Ti substituting for Zr in cubic ZrW₂O₈ [No. 198] was studied in an ML model of the study of a defect (r2SCAN, against HSE06's band edges) (remark: further charges may be stable), where its formation energy of the defect with the Fermi level at mid-gap, under growth conditions that favour it equals 0.5 eV.

Pt(001) on Li2O(110) (antifluorite structure) was studied in ML-r2SCAN+rVV10 with HSE06 band edges, where its n-SBH equals 4.0 eV.

B₃S₃Cl₃ [No. 160] was studied in ML-HSE06 hybrid DFT, where its estimated energy band gap equals 4.4 eV.

Within ML-r2SCAN+rVV10, monolayer Bi₂Se₃ supported on ZrSiS is found to have an unrelaxed interfacial cleavage energy of 0.3 J/m^2.

cubic PtSn₂ (111) covered by cubic CaTe (100) was studied in ML-r2SCAN+rVV10 (remark: this method failed a lab check), where its work of separation W_sep equals 0.6 J/m^2.

TaAl₃ on an AlN (0001) substrate was studied in ML-r2SCAN meta-GGA, where its interface energy per unit area equals 1.9 J/m^2.

Within ML-r2SCAN with HSE06 band edges, Cr on Cu's site in Cu3PSe3S [Cm] (in the growth that favours it most) (remark: further charges may be stable) is found to have a defect formation energy at mid-gap of 2.0 eV.

Lu3YO6 [R-3] (temperature: 300) was studied in ML-r2SCAN meta-GGA, where its mean κ_lat at 300 K with no phonon–isotope scattering (r2SCAN phonon BTE) equals 12 W/m·K.

Bi0.5Y0.5In0.5Ga0.5O3/Ca0.5Pb0.5Sn0.25Ti0.75O3 on K0.5Na0.5TaO3(001) was studied in an ML model of a dielectric-dependent hybrid + SOC (remark: this method failed a lab check), where its conduction band discontinuity ΔEc (positive if higher in the second layer) equals -1.4 eV.

CaAg on Ge(110) was studied in ML-r2SCAN with HSE06 band edges (remark: this method failed a lab check), where its n-SBH equals 0.6 eV.

amorphous Mg64Ti19Y17 oxynitride with 6% N was studied in an ML model of a learned potential, where its density ρ equals 3.8 g/cm^3.

Within ML-r2SCAN meta-GGA, the (11-20) surface of Sc4Pa7V8C18 [R3m] is found to have a surface formation energy of 2.0 J/m^2.